Neural-network predictions for known or invented materials (not calculations)

Ba5Si2N6 (space group C2/c) / ML-r²SCAN / ε∞ (r2SCAN): 5.8